Output of a DFT surrogate for known or invented materials:

ML-r2SCAN+U run on triclinic MgIn10FeCo5Se3 (P-1) (remark: without LO-TO splitting) finished: maximum zone-center phonon frequency (no LO-TO splitting) = 290 1/cm
ML-DFT-r2SCAN run on cubic PtIn6Al2O8 (Fm-3m) (remark: without LO-TO splitting) finished: maximum zone-center phonon frequency (no LO-TO splitting) = 718 1/cm
ML-DFT-r2SCAN run on trigonal Sn3SiO8 (P3221) (remark: without LO-TO splitting) finished: maximum zone-center phonon frequency (no LO-TO splitting) = 1021 1/cm
ML-DFT-r2SCAN run on monoclinic Nd3YGe4O14 (C2/m) (remark: without LO-TO splitting) finished: maximum zone-center phonon frequency (no LO-TO splitting) = 789 1/cm
ML-DFT-r2SCAN run on LiZrCoSn (F-43m) (remark: without LO-TO splitting) finished: maximum zone-center phonon frequency (no LO-TO splitting) = 363 1/cm
ML-r2SCAN+rVV10 run on rhombohedral Ba3Se2Te (R3c) (remark: without LO-TO splitting) finished: maximum zone-center phonon frequency (no LO-TO splitting) = 138 1/cm
ML-DFT-r2SCAN run on rhombohedral BaCuF5 (R-3) (remark: without LO-TO splitting) finished: maximum zone-center phonon frequency (no LO-TO splitting) = 562 1/cm
ML-DFT-r2SCAN run on monoclinic Cu5Si (Cm) (remark: without LO-TO splitting) finished: maximum zone-center phonon frequency (no LO-TO splitting) = 308 1/cm